Surrogate-model predictions

| compound | theory | remark | work of separation [J/m^2] |
|---|---|---|---|
| Ag(111) on NbSi2(0001) (C40 structure) | estimated r2SCAN+rVV10 | this method has passed no lab check, and failed one on pairs that react | 2.25 |
| PtSn2(111) (Fm-3m)/Mn2Au(001) (I4/mmm) interface | estimated r2SCAN+rVV10 | - | 2.09 |
| ZnGa2O4(100) (Fd-3m)/TiPtGe(100) (F-43m) interface | estimated r2SCAN+rVV10 | - | 2.89 |
| Im-3m V(100) on R-3m Sb2Te2Se(0001) | estimated r2SCAN+rVV10 | this method failed a lab check: work of separation | 2.43 |